ML estimates for materials that may not exist (not first-principles results)

ML-r2SCAN run on LaNiC2 in P6/mmm finished: estimated band gap = 0.00 eV
ML-r2SCAN+rVV10 run on tetragonal NbAs (001) on a L12 VIr3 (110) substrate (remark: this method failed a lab check) finished: work of separation = 5.34 J m-2
ML-HSE06 with spin–orbit coupling run on In0.9375Al0.0625As0.9375Sb0.0625/InP0.1875As0.8125 interface on a (001) MgS0.3125Te0.6875 substrate (remark: this method failed a lab check) finished: band offset VBM(In0.9375Al0.0625As0.9375Sb0.0625) − VBM(InAs0.8125P0.1875) = 0.09 eV
ML-r2SCAN run on Ba6Au3O in Cmc21, neutral Au vacancy, Au-rich finished: E_f = 1.51 eV
ML-r2SCAN run on a-TiLaNbOx (Ti:La:Nb = 83:11:6) (remark: a learned potential made the glass) finished: ε(0) = 31.3
ML-r2SCAN run on La2MgRh4Si3 in P-4m2 finished: unscreened plasma frequency = 3.66 eV
ML-r2SCAN run on Cs2EuF4 in I4/mmm finished: estimated band gap = 0.14 eV
ML-r2SCAN with hybrid band edges run on a-Si0.8Zr0.2O2/GaN interface (remark: a learned potential made the glass; this method failed a lab check) finished: electron injection barrier = 3.50 eV
ML-r2SCAN with HSE06 band edges run on NbNi2P3O12 in Cmc21, nitrogen replacing oxygen, growth conditions most conducive to defect formation (remark: further charges may be stable) finished: formation energy with the Fermi level at midgap = 2.46 eV
ML-r2SCAN run on AlTa4S8 in R-3m finished: modulus of rigidity = 59 GPa
an ML model of a dielectric-dependent hybrid with spin–orbit coupling run on BaZr0.75Sn0.25O3/KTaO3 on BaTiO3(001) (remark: this method failed a lab check) finished: band offset CBM(KTaO3) − CBM(BaZr0.75Sn0.25O3) = -1.78 eV
ML-r2SCAN, quasi-harmonic to first order run on Ag2B2TeS3 in C2 finished: average linear CTE at room temperature (r2SCAN) = 9.6 ppm/°C
ML-r2SCAN run on NbTe in Cm finished: unscreened plasma frequency = 1.86 eV
ML-r2SCAN run on Ni2Co in P-3m1 finished: estimated band gap = 0.00 eV
ML-r2SCAN+rVV10 run on a-ZrLaSiOx (Zr:La:Si = 51:33:16) (remark: a learned potential made the glass) finished: density (d) = 5.34 g/cm^3
ML-r2SCAN run on Y3Ir4Si4 in I-43m, Ir and Si on each other's sites, charge: 0 finished: energy cost of swapping two nearby atoms = 2.75 eV
ML-r2SCAN and r2SCAN+rVV10 run on SnGeS4 in Pban finished: ε_inf = 6.06
an ML model of a learned potential run on amorphous gallium yttrium lanthanum oxide (Y/(Ga+Y+La) = 0.25, La/(Ga+Y+La) = 0.24) finished: mass per unit volume = 5.01 g/cm^3
ML-r2SCAN+rVV10 run on Zn3O2(CO3) in C2/m finished: estimated band gap = 2.48 eV
ML-r2SCAN with hybrid band edges run on a-Y0.9Si0.1O1.55/GaSb interface (remark: a learned potential made the glass; this method failed a lab check) finished: electron injection barrier = 2.27 eV
ML-r2SCAN+rVV10 with HSE06 band edges run on film of hexagonal Ti (10-11) on α-SnWO4 (010) (remark: this method failed a lab check) finished: barrier height ΦBn = 0.01 eV
ML-r2SCAN with HSE06 band edges run on ordered Mg0.25Zn0.75Se in I-42m, hydrogen in an interstitial position, growth conditions most conducive to defect formation (remark: further charges may be stable) finished: formation energy with the Fermi level at midgap = 1.99 eV
ML-HSE06 run on a-Ga–Te–Se–S (12 at.% Ga, 39 at.% Te, 17 at.% Se and 32 at.% S) (remark: a learned potential made the glass) finished: estimated electronic gap not counting tail states = 1.43 eV
ML-r2SCAN run on Er8Te3C4O in I-4m2, (1 0 0)-oriented surface finished: E_vac − EF = 3.48 eV
ML-r2SCAN run on LaY3Co4 in P4/mmm finished: estimated band gap = 0.00 eV
ML-r2SCAN run on PdInF5 in P21/c finished: mh = 7.7 m₀
ML-r2SCAN+rVV10 with HSE06 band edges run on Hg4BeSe5 in I-4, chlorine replacing selenium (remark: further charges may be stable) finished: (+/0) level relative to the valence band maximum = 0.58 eV
ML-HSE06 on a learned potential's paths run on Sr2HgS3 in Pnma, V_{Hg} migration, ion charge: 2, path: the easiest finished: Em = 1.30 eV
ML-G0W0 with spin-orbit coupling run on HgBa2Te2S in Cmc21 finished: estimated band gap = 2.07 eV
ML-r2SCAN and HSE06 run on NaDyF4 in Pnma finished: static dielectric constant κ = 8.9
ML-r2SCAN run on CeVSi4 in Fm-3m, (1 1 0)-oriented surface finished: E_vac − EF = 3.94 eV
ML-HSE06 with spin–orbit coupling run on In0.375Al0.4375Ga0.1875N/Al0.75In0.25N interface on a (10−10) GaN substrate (remark: this method failed a lab check) finished: band offset VBM(In0.375Al0.4375Ga0.1875N) − VBM(In0.25Al0.75N) = 0.30 eV